Task: estimate the ML model of the study of adsorption in HSE06+D4 (starting from r2SCAN's structures) result for the (107) orthorhombic Ca$_{2}$Ni$_{2}$Zn surface (Immm).
Answer: adsorption energy E$_{ads}$ of H$_{2}$O calculated using HSE06 with the D4 dispersion correction -0.80 eV

Task: estimate the ML-RPBE result for the (102) surface of MnRu4Al3 (P4/mmm).
Answer: ΔE_CO* (RPBE) -2.03 eV